Provenance: each value below was estimated by a machine-learned model emulating the named method, and none was calculated or measured. Some random noise has been added.

ML-estimated r2SCAN predicts the dopant segregation energy (positive if the dopant prefers the semiconductor interior to every interface site) for one Sn atom in place of a host Si atom at the ZrCr2/silicon(001) interface (remark: an idealized interface) to be -0.3 eV.
For a single F interstitial where calcium meets silicon(111) (remark: an idealized interface), the interface segregation energy (referenced to the dopant inside the semiconductor, negative if the best interface site attracts it) expected from ML-estimated r2SCAN is -2.8 eV.
We report the ML-estimated r2SCAN best-site segregation energy (interface minus semiconductor interior) for the Zn interstitial at the boundary between silicon(110) and a film of PdGa5 (remark: an idealized interface) as -2.2 eV.
Entry for one Li atom in an interstitial position at the interface between Zr3Si2 and germanium(111) (remark: an idealized interface): ML-estimated r2SCAN segregation energy (best interface site versus semiconductor bulk, negative values favour pile-up) = about -0.76 eV.
In this work, the segregation energy (energy change on moving the dopant from inside the semiconductor to its most stable interface site) for one Li atom in an interstitial position located at the SiGe3(001)/Dy0.6Hf0.4O1.7 boundary (remark: an idealized interface; a learned potential made the glass) at the ML-estimated r2SCAN level is -2.70 eV.
Going by ML-estimated r2SCAN, the energy of segregation (dopant at the optimal interface site minus dopant in the semiconductor) for interstitial B at the germanium(110) face beneath a layer of yttrium monosilicide (remark: an idealized interface) should be about -1.8 eV.
We report the ML-estimated r2SCAN segregation energy (negative when the best interface site is more stable than a site inside the semiconductor) for an extra Ta atom between lattice sites at the interface of silicon(111) with an overlayer of osmium (remark: an idealized interface) as about -3.03 eV.
Density functional theory with ML-estimated r2SCAN puts the interface segregation energy (lowest-energy interface site minus semiconductor bulk site) for the yttrium/SiGe(001) heterointerface hosting a substitutional Se atom (remark: an idealized interface) at about -3.5 eV.
The ML-estimated r2SCAN value of the segregation energy (dopant energy at the best interface site minus that inside the semiconductor) for Sn on the Si sublattice at the boundary between silicon(110) and a film of Ti3Pt5 (remark: an idealized interface) is -0.7 eV.
The ML-estimated r2SCAN result for the dopant segregation energy (best interface site relative to the semiconductor interior, negative if the interface is preferred) of an interstitial Mn atom at an interface site in the chromium monogermanide/silicon(111) stack (remark: an idealized interface) is -2.3 eV.
ML-estimated r2SCAN | one Sb atom in place of a host Si atom at the interface of SiGe(110) with an overlayer of molybdenum (remark: an idealized interface) | segregation energy (negative when the best interface site is more stable than a site inside the semiconductor) | -0.89 eV
